Estimates from a network trained on simulations for materials that may not exist:

ML-r²SCAN run on YbAuZn in Pnma, #62 finished: bulk elastic modulus = 77 GPa